Estimates for ideal, clean interfaces

ML-estimated r2SCAN+rVV10 predicts that P63/mmc Nb2AlC(0001) on Cmcm TlI(010) (remark: this method failed a lab check: work of separation) has a W_sep of 1.29 J/m2. ML-estimated r2SCAN+rVV10 gives a Ti2GaC(10-10) (P63/mmc)/YSb(100) (Fm-3m) junction a W_sep of 1.21 J/m2.